Estimated by a model fitted to DFT

Crystal & Method & Remark & Result \\
\hline
B$_{13}$C$_2$(0001) (R$\bar{3}$m)/GaS(0001) (P6$_3$/mmc) interface & estimated r2SCAN+rVV10 & this method failed a lab check: work of separation & separation work 1.09 J m⁻² \\
Mo$_3$Te$_4$(10$\bar{1}$1) (R$\bar{3}$)/Nb$_3$Ge(100) (Pm$\bar{3}$n) interface & estimated r2SCAN+rVV10 & - & separation work 2.43 J m⁻² \\
I4/mmm Sr2ZnN2(001) on I-42d CaGeN2(001) & estimated r2SCAN+rVV10 & - & separation work 1.81 J m⁻² \\
Zr(0001)/scheelite-structured CaWO$_4$(112) stack & estimated r2SCAN+rVV10 & this method failed a lab check: a work of adhesion's change between two substrates & ideal work of separation (W$_{sep}$) 2.06 J m⁻² \\
Ru(0001) (P6$_3$/mmc)/Ga$_2$AsP(100) (P$\bar{4}$m2) [zincblende (110)] interface & estimated r2SCAN+rVV10 & this method failed a lab check: work of separation & separation work 2.48 J m⁻² \\
I41md NbAs(001) on P63/mmc Re(0001) & estimated r2SCAN+rVV10 & - & separation work 4.94 J m⁻² \\
Pm-3m TiIr3(100) on Fm-3m CoSi2(111) & estimated r2SCAN+rVV10 & - & separation work 4.7 J m⁻² \\
Na$_2$Se(111) (Fm$\bar{3}$m)/MnTe(0001) (P6$_3$/mmc) interface & estimated r2SCAN+rVV10 & - & separation work 0.29 J m⁻² \\
TiH$_2$(101) (I4/mmm)/Na$_2$Se(111) (Fm$\bar{3}$m) interface & estimated r2SCAN+rVV10 & this method failed a lab check: work of separation & separation work 0.32 J m⁻² \\
RuAl(110) (Pm$\bar{3}$m)/La$_2$O$_3$(110) (Ia$\bar{3}$) interface & estimated r2SCAN+rVV10 & this method failed a lab check: work of separation & separation work 1.33 J m⁻² \\
PtCoO$_2$(0001) (R$\bar{3}$m)/TiAlN$_2$(001) (P4/mmm) [rock salt (100)] interface & estimated r2SCAN+rVV10 & - & separation work 5.11 J m⁻² \\
In(001) (I4/mmm)/SmRh(100) (Pm$\bar{3}$m) interface & estimated r2SCAN+rVV10 & - & separation work 2.89 J m⁻² \\
NiSi$_2$(110) (Fm$\bar{3}$m)/SrMg(100) (Pm$\bar{3}$m) interface & estimated r2SCAN+rVV10 & - & separation work 1.87 J m⁻² \\
IrGe(011) (Pnma)/AuSn(10$\bar{1}$0) (P6$_3$/mmc) interface & estimated r2SCAN+rVV10 & - & separation work 2.14 J m⁻² \\
Tl(10$\bar{1}$0) (P6$_3$/mmc)/Co(100) (Fm$\bar{3}$m) interface & estimated r2SCAN+rVV10 & - & separation work 2.08 J m⁻² \\
LiF(100) (Fm$\bar{3}$m)/PbTiO$_3$(100) (P4mm) interface & estimated r2SCAN+rVV10 & - & separation work 1.31 J m⁻² \\
TmMg(110) (Pm$\bar{3}$m)/RbLuSe$_2$(0001) (R$\bar{3}$m) interface & estimated r2SCAN+rVV10 & this method failed a lab check: work of separation & separation work 0.26 J m⁻² \\
CoAl(110)/ZrO$_2$(210) (polar orthorhombic hafnia type) stack & estimated r2SCAN+rVV10 & this method failed a lab check: a work of adhesion's change between two substrates & ideal work of separation (W$_{sep}$) 1.32 J m⁻² \\
Nb$_5$Si$_3$(100) (I4/mcm)/InBi(001) (P4/nmm) interface & estimated r2SCAN+rVV10 & - & separation work 2.33 J m⁻² \\
AcH$_2$(110) (Fm$\bar{3}$m)/SrTl(100) (Pm$\bar{3}$m) interface & estimated r2SCAN+rVV10 & - & separation work 1.25 J m⁻² \\
TbZn(110) (Pm$\bar{3}$m)/BeSe(110) (F$\bar{4}$3m) interface & estimated r2SCAN+rVV10 & this method failed a lab check: work of separation & separation work 1.42 J m⁻² \\
TaAs$_2$(20$\bar{1}$) (C2/m)/MgCu$_2$(100) (Fd$\bar{3}$m) interface & estimated r2SCAN+rVV10 & - & separation work 2.2 J m⁻² \\
In$_2$Si$_2$O$_7$(110) (C2/m)/CuGaSe$_2$(101) (I$\bar{4}$2d) interface & estimated r2SCAN+rVV10 & - & separation work 0.62 J m⁻² \\
Ti(10$\bar{1}$1) (P6$_3$/mmc)/MnTe(10$\bar{1}$0) (P6$_3$/mmc) interface & estimated r2SCAN+rVV10 & this method failed a lab check: work of separation & separation work 2.26 J m⁻² \\
ScGe$_2$(010) (Cmcm)/NbTe$_2$(10$\bar{1}$) (C2/m) interface & estimated r2SCAN+rVV10 & - & separation work 1.2 J m⁻² \\
Rh$_2$P(100) (Fm$\bar{3}$m)/Co$_2$FeAl(110) (Fm$\bar{3}$m) interface & estimated r2SCAN+rVV10 & - & separation work 4.66 J m⁻² \\
Al$_3$Sc(111)/matlockite-structured LaOCl(001) stack & estimated r2SCAN+rVV10 & this method failed a lab check: a work of adhesion's change between two substrates & ideal work of separation (W$_{sep}$) 0.37 J m⁻² \\
TaGe$_2$(0001) (P6$_2$22)/Cu$_2$HgSiTe$_4$(001) (I$\bar{4}$2m) interface & estimated r2SCAN+rVV10 & this method failed a lab check: work of separation & separation work 1.25 J m⁻² \\
Mg(10$\bar{1}$0) (P6$_3$/mmc)/WSi$_2$(101) (I4/mmm) interface & estimated r2SCAN+rVV10 & - & separation work 2.03 J m⁻² \\
NdHg(110) (Pm$\bar{3}$m)/LaCu$_2$(10$\bar{1}$1) (P6/mmm) interface & estimated r2SCAN+rVV10 & - & separation work 1.93 J m⁻² \\
ScAl$_3$(110) (Pm$\bar{3}$m)/P$_2$O$_5$(100) (Pnma) interface & estimated r2SCAN+rVV10 & this method failed a lab check: work of separation & separation work 0.6 J m⁻² \\
P63/mmc Tc(0001) on Fm-3m LiBr(110) & estimated r2SCAN+rVV10 & this method failed a lab check: work of separation & separation work 0.74 J m⁻² \\